Sc11V8C19 (space group R3m), (11-20) surface plane by ML-r2SCAN => surface formation energy 2.05 J/m2
ordered In1.5Ga0.5O3 (space group R-3), Mg_Ga defect by ML-r2SCAN with HSE06 band edges (remark: further charges may be stable) => ε(0/1-) − E_v 0.78 eV
tetragonal SrMoO4 (001) with a tetragonal BiOBr (001) overlayer by ML-r2SCAN+rVV10 with HSE06 band edges => valence band offset of BiOBr with respect to SrMoO4 0.22 eV
junction between Ga0.4375In0.5625As and GaSb on InAs(001) by ML-HSE06 + spin-orbit coupling (remark: this method failed a lab check) => valence band offset of In0.5625Ga0.4375As with respect to GaSb -0.45 eV
PrBC (space group I4_1/amd), (001) surface plane by ML-r2SCAN => r²SCAN adsorption energy of H -0.62 eV
LaRhSb (space group I41md) by ML-r2SCAN => plasma frequency 2.72 eV
LaPdTi2Sb2 (space group P-3m1) by ML-r2SCAN => plasma frequency 1.94 eV
trigonal Te (10-10) with an orthorhombic SrN6 (001) overlayer by ML-r2SCAN+rVV10 with HSE06 band edges => valence band offset of SrN6 with respect to Te -2.57 eV
amorphous Ni61Al22B8Cr9 by ML-r2SCAN (remark: a learned potential made the glass; the modulus is about 15% above a fully relaxed glass's) => Young's modulus 128 GPa
BaGe3O6 (space group R3) by ML-r2SCAN+U (remark: without LO-TO splitting) => top zone-centre optical mode 788 1/cm
hexagonal InGaO3 (11-20) with a tetragonal HgCdTe2 (001) [zincblende (100)] overlayer by ML-r2SCAN+rVV10 with HSE06 band edges => valence band offset of HgCdTe2 with respect to InGaO3 2.11 eV
Sc3ZnCu2 (space group P-3m1), (10-11) surface by ML-r2SCAN => surface formation energy 1.55 J/m2